Estimates, from a fitted model

ML-estimated bandgap [eV]
Rb₀.₉₆Cs₀.₀₄CuO: 2.02
ZrCuAgS₃: 1.36
Ba2HoNbO6: 3.80
K₀.₁₆Rb₁.₈₄Ga₂B₂O₇: 4.81
Sn₀.₉₆Tc₀.₀₄Cl₂ [Pnma, orthorhombic]: 3.22
potassium calcium fluoride: 10.86
ZnIn₂Se₂.₆Te₁.₄: 1.71
Al2Si0.9C0.1O5: 8.93
BaZn₃P₃O₁₂: 5.53
Rb₃BiO₂.₉₇S₀.₀₃: 3.11
Sn0.91Ge0.09Se: 0.84
CsMgBiSe₃: 1.33
Zr2Se0.94N2O0.06: 2.55
PScH₂O₅: 6.61
ScNb₀.₉₄Sb₀.₀₆O₄: 4.57
MnBi₂Se₀.₂S₃.₈: 0.85
Ba₀.₀₃Pb₀.₉₇HfO₃ [Pbam, orthorhombic]: 3.44
Ca₀.₄Sr₀.₆NbNO₂: 2.07
K₀.₉Ag₀.₁ErTe₂: 1.89
Ca₃Ta₂CoO₉: 3.01
Cu1.93Mg0.98Sn1.03Se3.95O0.05: 1.17
Nb₀.₀₄Ge₀.₉₆Se: 1.11
Tm(TlTe)₃: 0.73
PrO0.45Cl2.55: 5.13
Hg₃S₂IBr: 2.33
Li₂Cd₃I₈: 3.30
CsEuSe₂: 1.59
La₀.₈Nd₀.₂VO₄: 3.42
Rb₀.₂₅K₈.₇₅Bi₁₃S₂₄: 1.35
La₄YGaS₉: 2.56
Ho₂Mn₂S₇: 1.48
Cr1.16Al1.84O4: 3.26